compound  space group  system  functional  remark  result
Te₂SO₇(010)/HgCdTe₂(001) [zincblende (100)] interface  -  -  ML-r²SCAN+rVV10  this method failed a lab check  ideal work of separation (W_sep) 0.12 J/m2
ScHf₂B₂N₂(112̄3) surface  R3̄m, No. 166  -  ML-r²SCAN+rVV10  -  WF 3.37 eV
amorphous Zn61S39 oxide  -  -  ML-r²SCAN+rVV10  a learned potential made the glass  density ρ 4.13 g/cc
ZnGaInAs₂S(112) surface  Imm2, No. 44  -  ML-r2SCAN  -  E_vac − E_VBM 5.41 eV
InTaO₃  Fd3̄m, No. 227  migration of the O interstitial, path: the easiest  ML-r²SCAN on a learned potential's paths  -  E_mig 1.09 eV
a-Te₀.₃₉Se₀.₆₁  -  -  ML-r²SCAN+D3  a learned potential made the glass  estimated electronic gap not counting tail states 1.10 eV
a-In₀.₆₇Sn₀.₂₄Ga₀.₀₉O₁.₆₂  -  -  ML-r²SCAN+rVV10  a learned potential made the glass  ΔE_form -1.79 eV per atom
zirconium tritelluride (001)/copper indium diselenide (110) interface  -  -  ML-r²SCAN+rVV10  this method failed a lab check  ideal work of separation (W_sep) 0.30 J/m2
K2GeO2  P-1  (11-1) surface  ML-r²SCAN+rVV10  -  E_vac − E_VBM 2.96 eV
a-C-Si-H (29 at.% Si and 17 at.% H, balance C, density 2.037 g/cm³)  -  -  ML-r²SCAN+rVV10  a learned potential made the glass  elastic modulus 137 GPa
Ni₂HfGa₅  I4/mmm, No. 139  -  ML-r2SCAN  -  plasma energy 4.68 eV
Si/Al0.625Ga0.375As on GaAs(110)  -  -  ML-HSE06 with spin–orbit coupling  this method failed a lab check  barrier height for electrons going from Si to Al₀.₆₂₅Ga₀.₃₇₅As 0.63 eV
Fr₂Al₁₄Te₂₁Se₂  P1̄, No. 2  -  ML-r²SCAN and r²SCAN+rVV10  -  high-frequency dielectric constant ε∞ 5.93
a-Ge₀.₂₄Te₀.₄S₀.₃₆  -  -  ML-r2SCAN  a learned potential made the glass  static dielectric constant ε0 13.8
K₄CeTi₅O₁₄  I4̄m2, No. 119  T = 300 K  ML-r2SCAN  -  isotopically pure κph 2.55 W/m·K
junction between SnGe (Ge fraction 0.25) and SiGe (Ge fraction 0.40625), coherently strained to (110)-oriented Si₀.₆₃Ge₀.₃₇  -  -  ML-HSE06 with spin–orbit coupling  this method failed a lab check  barrier height for holes going from Sn₀.₇₅Ge₀.₂₅ to Si₀.₅₉₃₇₅Ge₀.₄₀₆₂₅ 1.13 eV
amorphous Mg₀.₅B₀.₅O₁.₀₇N₀.₁₂/4H-SiC  -  -  ML-r²SCAN with hybrid band edges  a learned potential made the glass; this method failed a lab check  CBO (Mg₀.₅B₀.₅O₁.₀₇N₀.₁₂ relative to 4H-SiC) 1.48 eV
a-Al₀.₆₇Ti₀.₁₉La₀.₁₄O₁.₅₉₅  -  -  ML-r2SCAN  a learned potential made the glass  static dielectric constant ε0 13.9
BaIrBN  C222, No. 21  -  ML-r2SCAN  -  shear elastic modulus 48.3 GPa
Sn₃AsTeS  P2₁/m, No. 11  -  ML-r²SCAN+D4  -  shear elastic modulus 14.6 GPa
BiAsO₃  P2₁, No. 4  Bi antisite on the As site (Bi_As), growth conditions most conducive to defect formation  ML-r²SCAN with HSE06 band edges  further charges may be stable  formation energy with the Fermi level at midgap 0.50 eV
Ca₂SiSe₄  P2₁/m, No. 11  -  ML-HSE06  -  high-frequency dielectric constant ε∞ 5.40
Al₄CO₄ (aluminum tetraoxycarbide)  Cmc2₁, No. 36  Cl-for-O substitution (Cl_O)  ML-r²SCAN with HSE06 band edges  further charges may be stable  (+/0) donor level above the valence band 4.55 eV
amorphous W87Al13 oxide  -  -  ML-r²SCAN+rVV10  a learned potential made the glass  density ρ 5.14 g/cc
NbPd2Al3  P4/mmm  -  ML-r2SCAN  -  plasma energy 4.84 eV
Ba5Ag2SnBr16  Cm  -  ML-HSEsol  -  static k value 9.5
KAlTe₂  P4₂/mmc, No. 131  -  ML-r²SCAN+rVV10, quasi-harmonic to first order  -  average linear CTE at 300 K (r2SCAN) 23.9 10⁻⁶/K
RbBe2(BO3)F2  R32  (10-12) surface  ML-r²SCAN+rVV10  -  E_vac − E_VBM 6.63 eV
Tl₂IF₇  C2/c, No. 15  -  ML-r2SCAN  -  average electron effective mass 2.55 m₀
InRhS₃  C2, No. 5  -  ML-r2SCAN  -  estimated band-gap energy 0.98 eV
a-Ge₀.₀₆Si₀.₁₄Sb₀.₀₆Se₀.₇₄  -  -  ML-r²SCAN with HSE06's shift  a learned potential made the glass; this method failed a lab check  estimated band gap energy by the Tauc method 1.70 eV
Ra₂N₂O₇  Cmc2₁, No. 36  vacancy-mediated Ra self-diffusion, ion charge: 2, path: the easiest  ML-r²SCAN on a learned potential's paths  -  E_mig 0.98 eV